Estimates for ideal, clean interfaces

When Ti<sub>2</sub>O(0001)/Nb<sub>3</sub>Sn(100) is calculated with surrogate r²SCAN+rVV10, the work of interfacial separation is 3.9 J/m². When Zr(0001)/Ba<sub>3</sub>V<sub>2</sub>O<sub>8</sub>(0001) is calculated with surrogate r²SCAN+rVV10 (remark: this method failed a lab check: work of separation), the work of interfacial separation is 1.3 J/m². When RhTe(10-11)/CoPt(101) is calculated with surrogate r²SCAN+rVV10, the work of interfacial separation is 1.9 J/m². When Pt(001) on ζ-Fe2N-type Mo<sub>2</sub>C(111) is calculated with surrogate r²SCAN+rVV10 (remark: this method has passed no lab check, and failed one on pairs that react), the work of separation (WoS) is 4.5 J/m².